Estimates, from a fitted model

For each compound: ML-estimated highest phonon frequency [cm⁻¹]; ML-estimated compression modulus [GPa]; ML-estimated average volume per atom [Å³]
C5.28ClF6H4NO0.72 | 2921, 9, 11.68
AlS2NBr4 | 1158, 9, 30.3
tetralithium silicate (Li4SiO4) | 954, 90, 9.21
Co3In4Nd3O15 | 694, 170, 12.30
thulium monophosphide (TmP) | 238, 100, 21.8
Ge2ZrSnO6 | 812, 51, 14.51
Ni2Ca(BO3)2 | 1336, 120, 10.02
Na6Zn3Ga6B2S18 | 697, 38, 21.3